Estimated by a model fitted to DFT

{"formula": "4H-silicon carbide", "case": "Sn–Cu defect pair (Sn_C–Cu_i)", "xc": "ML-estimated hybrid DFT (HSE06)", "remark": "shallow levels aren't counted", "E(+1/-1) - E_VBM [eV]": 2.68}
{"formula": "monoclinic hafnia", "case": "complex formed by substitutional Si on the Hf site and vanadium at an interstitial site", "xc": "estimated hybrid DFT (HSE06)", "remark": "shallow levels aren't counted", "E(+1/0) - E_VBM [eV]": 3.95}